Estimated by a model fitted to DFT

At the ML-estimated r²SCAN+rVV10 level, PaN (100) [Fm-3m] grown on V (111) [Im-3m] shows an ideal work of separation of 3.66 J/m².
At the ML-estimated r²SCAN+rVV10 level, ZrRu (111) [Pm-3m] grown on BaCl₂ (001) [Pnma] (remark: this method failed a lab check: work of separation) shows an ideal work of separation of 1.12 J/m².
According to ML-estimated r²SCAN+rVV10, Y₃Ge₄ (001) [Cmcm] grown on RbHoO₂ (10-11) [R-3m] (remark: this method failed a lab check: work of separation) has an ideal work of separation of 1.12 J/m².
According to ML-estimated r²SCAN+rVV10, TiAl₃ (101) [I4/mmm] grown on YCu₅ (0001) [P6/mmm] has an ideal work of separation of 3.32 J/m².
According to ML-estimated r²SCAN+rVV10, I4/m Nb5Te4(110) on Im-3m V(110) has an ideal work of separation of 2.37 J/m².
At the ML-estimated r²SCAN+rVV10 level, IrO₂ (101) [P4₂/mnm] grown on InS (010) [Pnnm] (remark: this method failed a lab check: work of separation) shows an ideal work of separation of 2.04 J/m².
According to ML-estimated r²SCAN+rVV10, BP (110) [F-43m] grown on BeAl₂O₄ (010) [Pnma] has an ideal work of separation of 1.48 J/m².
According to ML-estimated r²SCAN+rVV10, P4/nmm CuMnAs(100) on I41/amd YVO4(100) (remark: this method failed a lab check: work of separation) has an ideal work of separation of 0.87 J/m².
At the ML-estimated r²SCAN+rVV10 level, YSi₂ (001) [I4₁/amd] grown on PbF₄ (001) [I4/mmm] (remark: this method failed a lab check: work of separation) shows an ideal work of separation of 4.55 J/m².
At the ML-estimated r²SCAN+rVV10 level, the Ti (0001)/NaTaO₃ (001) (orthorhombic perovskite type) interface (remark: this method failed a lab check: a work of adhesion's change between two substrates) shows an ideal work of separation of 2.64 J/m².
At the ML-estimated r²SCAN+rVV10 level, BaAgP (10-10) [P6₃/mmc] grown on CaS (100) [Fm-3m] shows an ideal work of separation of 0.54 J/m².
According to ML-estimated r²SCAN+rVV10, Ti₃Al (10-10) [P6₃/mmc] grown on PtSi (100) [Pnma] has an ideal work of separation of 3.97 J/m².
According to ML-estimated r²SCAN+rVV10, CsICl₂ (01-12) [R-3m] grown on GaN (0001)A [P6₃mc] has an ideal work of separation of 1.02 J/m².
According to ML-estimated r²SCAN+rVV10, Pm-3n Nb3Sn(111) on Pm-3m PrMg(100) has an ideal work of separation of 2.58 J/m².
According to ML-estimated r²SCAN+rVV10, Mo₃Ge (100) [Pm-3n] grown on Y₄C₅ (010) [Pbam] has an ideal work of separation of 3.4 J/m².
According to ML-estimated r²SCAN+rVV10, PbS (100) [Fm-3m] grown on MgGeP₂ (001) [I-42d] has an ideal work of separation of 0.76 J/m².
According to ML-estimated r²SCAN+rVV10, Fm-3m HfO2(110) on Fd-3m Ge(110) has an ideal work of separation of 1.17 J/m².
At the ML-estimated r²SCAN+rVV10 level, IrSi (011) [Pnma] grown on Pd₄Se (100) [P-42₁c] shows an ideal work of separation of 3.62 J/m².
At the ML-estimated r²SCAN+rVV10 level, K₂Te (110) [Fm-3m] grown on PbS (100) [Fm-3m] shows an ideal work of separation of 0.42 J/m².
At the ML-estimated r²SCAN+rVV10 level, HfB₂ (10-11) [P6/mmm] grown on LaMg₂ (110) [Fd-3m] shows an ideal work of separation of 2.8 J/m².
According to ML-estimated r²SCAN+rVV10, Cmcm ScGe2(010) on P21212 Pd7Se4(010) has an ideal work of separation of 2.8 J/m².
According to ML-estimated r²SCAN+rVV10, P63/mmc RhTe(10-10) on P21/c SrNb2O6(010) (remark: this method failed a lab check: work of separation) has an ideal work of separation of 0.38 J/m².
According to ML-estimated r²SCAN+rVV10, NiGe (001) [Pnma] grown on TaSb₂ (001) [C2/m] has an ideal work of separation of 2.64 J/m².
At the ML-estimated r²SCAN+rVV10 level, SrTl (110) [Pm-3m] grown on BaZrN₂ (001) [P4/nmm] (remark: this method failed a lab check: work of separation) shows an ideal work of separation of 0.64 J/m².
According to ML-estimated r²SCAN+rVV10, P63/mmc Sr(10-10) on Im-3m Cr(110) has an ideal work of separation of 1.91 J/m².
At the ML-estimated r²SCAN+rVV10 level, BiSe₂ (100) [C2/m] grown on BaSnO₃ (110) [Pm-3m] shows an ideal work of separation of 1.26 J/m².
At the ML-estimated r²SCAN+rVV10 level, Pt₂Ge₃ (100) [Pnma] grown on ZrO₂ (101) [P4₂/nmc] (remark: this method failed a lab check: work of separation) shows an ideal work of separation of 1.06 J/m².
According to ML-estimated r²SCAN+rVV10, SrCaSi (001) [Pnma] grown on FeP₂ (010) [Pnnm] has an ideal work of separation of 1.7 J/m².
At the ML-estimated r²SCAN+rVV10 level, YPt₃ (100) [Pm-3m] grown on MoP (10-11) [P-6m2] shows an ideal work of separation of 4.02 J/m².
At the ML-estimated r²SCAN+rVV10 level, TaSi₂ (0001) [P6₄22] grown on SnSe (100) [Pnma] (remark: this method failed a lab check: work of separation) shows an ideal work of separation of 1.11 J/m².
According to ML-estimated r²SCAN+rVV10, Bi₁₂SiO₂₀ (100) [I23] grown on Sr₃SiO (010) [Pnma] has an ideal work of separation of 1.63 J/m².
According to ML-estimated r²SCAN+rVV10, MoP (10-10) [P-6m2] grown on NbN (100) [Fm-3m] has an ideal work of separation of 3.14 J/m².